About these data: all values are estimated by a machine-learned model of the named method and are neither calculated nor measured. Some random noise has been added.

The short answer is that the ML-estimated r2SCAN interface segregation energy (lowest-energy interface site minus semiconductor bulk site) for an interface between PdGa (relaxed from COD 8103055) and Si(110) containing the Pt interstitial (remark: an idealized interface) is -2.14 eV.
ML-estimated HSE06 | Si containing B at a site normally held by Si and Ta on a host lattice site as nearest neighbours | binding energy (drop in energy from two distant neutral defects to one neutral pair) | 1.8 eV
The ML-estimated r2SCAN prediction for the segregation energy per dopant atom of Zr at an interstitial site at the junction of Cd and Si(111) (remark: an idealized interface) is -1.6 eV.
ML-estimated HSE06 puts the pairwise binding energy for B substituting for Ge and an extra Ag atom between lattice sites on neighbouring sites in germanium (remark: all defects neutral) at 0.8 eV.
Question: For Mg at a site normally held by Si at the Au5Sn/SiGe(110) interface (remark: an idealized interface), what is the best-site segregation energy in ML-estimated r2SCAN? Answer: -2.2 eV.
At the ML-estimated HSE06 level, the pair binding energy (energy of the isolated neutral defects minus that of the neutral pair) for one F atom in place of a host Ge atom adjacent to a single F atom replacing Ge in SiGe is 1.7 eV.
If you need the total association energy (energy released when the vacancy and all dopants come together, all species neutral) for the BiAl2V complex in germanium, ML-estimated HSE06 gives about 2.7 eV.
If you need the incremental interstitial binding energy for the vacancy-centred SnV cluster in Si after capturing the O_i defect (remark: all defects neutral), ML-estimated HSE06 gives 2.1 eV.
